Within ML-r2SCAN+rVV10, AcSbSe3 (space group P2_1/m, No. 11) (absolute temperature 300 K) is found to have a median vg of heat-carrying phonons of 1.6 km s⁻¹.
LiAc2HO3 (space group Immm, No. 71) (absolute temperature 300 K) was studied in ML-DFT (r2SCAN), where its median vg of heat-carrying phonons equals 2.6 km s⁻¹.
Cs2NaGaP2 (space group Ibam, No. 72) (absolute temperature 300 K) was studied in ML-r2SCAN+rVV10, where its median vg of heat-carrying phonons equals 1.7 km s⁻¹.
Within ML-r2SCAN+rVV10, ScGaP2 (space group P-4m2) (at 300 K) is found to have a median vg of heat-carrying phonons of 2.9 km s⁻¹.
Within ML-r2SCAN+rVV10, SrGe2Se2SO11 (space group Pm) (at 300 K) is found to have a median vg of heat-carrying phonons of 2.6 km s⁻¹.
Within ML-DFT (r2SCAN), Y2DyVS6 (space group P2_1/m, No. 11) (absolute temperature 300 K) is found to have a median vg of heat-carrying phonons of 2.6 km s⁻¹.
Within ML-r2SCAN+U, Ba4Mn3HfO12 (space group R-3m, No. 166) (absolute temperature 300 K) is found to have a median vg of heat-carrying phonons of 2.8 km s⁻¹.
ZnInAlS4 (space group P-1, No. 2) (absolute temperature 300 K) was studied in ML-DFT (r2SCAN), where its median vg of heat-carrying phonons equals 2.5 km s⁻¹.
BaTiGa3Si3S6 (space group R-3m, No. 166) (absolute temperature 300 K) was studied in ML-r2SCAN+rVV10, where its median vg of heat-carrying phonons equals 2.5 km s⁻¹.
C12H8S4 (space group P-1, No. 2) (absolute temperature 300 K) was studied in ML-r2SCAN+rVV10, where its median vg of heat-carrying phonons equals 2.6 km s⁻¹.
Within ML-r2SCAN+rVV10, NaNdSe2 (space group R-3m, No. 166) (absolute temperature 300 K) is found to have a median vg of heat-carrying phonons of 1.9 km s⁻¹.
Within ML-DFT (r2SCAN), SbCrS3 (space group Pnma) (at 300 K) is found to have a median vg of heat-carrying phonons of 2.1 km s⁻¹.
Ra3Ag4BiOsI3Cl4 (space group C2/c, No. 15) (absolute temperature 300 K) was studied in ML-DFT (r2SCAN), where its median vg of heat-carrying phonons equals 1.22 km s⁻¹.
Within ML-DFT (r2SCAN), wurtzite-derived Zn3MoN4 (absolute temperature 300 K) is found to have a median vg of heat-carrying phonons of 3.0 km s⁻¹.
Within ML-DFT (r2SCAN), CaNd2O4 (space group Fd-3m) (at 300 K) is found to have a median vg of heat-carrying phonons of 2.7 km s⁻¹.
SnOF2 (space group C2/c, No. 15) (absolute temperature 300 K) was studied in ML-DFT (r2SCAN), where its median vg of heat-carrying phonons equals 2.8 km s⁻¹.
BaW2TeS9 (space group P2_1, No. 4) (absolute temperature 300 K) was studied in ML-DFT (r2SCAN), where its median vg of heat-carrying phonons equals 1.5 km s⁻¹.
Within ML-DFT (r2SCAN), Cu2SnGeSe4 (space group I-42m, No. 121) (absolute temperature 300 K) is found to have a median vg of heat-carrying phonons of 1.6 km s⁻¹.
SnTe2S6 (space group C2/m, No. 12) (absolute temperature 300 K) was studied in ML-r2SCAN+rVV10, where its median vg of heat-carrying phonons equals 2.4 km s⁻¹.
Within ML-DFT (r2SCAN), NbIBrCl2 (space group Immm) (at 300 K) is found to have a median vg of heat-carrying phonons of 1.8 km s⁻¹.
Ag2GaAlSe4 (space group I-4, No. 82) (absolute temperature 300 K) was studied in ML-r2SCAN+rVV10, where its median vg of heat-carrying phonons equals 1.3 km s⁻¹.
BiNiO(AsO4) (space group P-1, No. 2) (absolute temperature 300 K) was studied in ML-DFT (r2SCAN), where its median vg of heat-carrying phonons equals 2.4 km s⁻¹.
Ba3Ga2Te6 (space group C2/c, No. 15) (absolute temperature 300 K) was studied in ML-r2SCAN+rVV10, where its median vg of heat-carrying phonons equals 1.4 km s⁻¹.
Within ML-r2SCAN+rVV10, CsPrSe2 (space group R-3m, No. 166) (absolute temperature 300 K) is found to have a median vg of heat-carrying phonons of 1.6 km s⁻¹.